Estimated by a model fitted to DFT

| Crystal | Case | Theory | Remark | Result |
|---|---|---|---|---|
| β-Ga2O3 | interstitial Mn next to a single C atom replacing O | surrogate HSE06 | - | binding energy, neutral complex from neutral partners 1.58 eV |
| bulk 2H-MoS2 | W on Mo's site next to interstitial Na | ML-HSE06 | - | binding energy of the pair in charge state +1 -0.1 eV |
| 4H-SiC | Al_Si-F_C pair | ML-HSE06 | - | binding energy (positive if they attract) (Al_Si(-1) + F_C(+3) → Al_Si–F_C(+2)) 2.29 eV |
| rhombohedral LaAlO3 | Be-on-La substitution with one Lu atom in place of a host Al atom as its nearest neighbour | estimated HSE06 | shallow levels aren't counted | -1/-3 charge-state transition energy above the VBM 5.16 eV |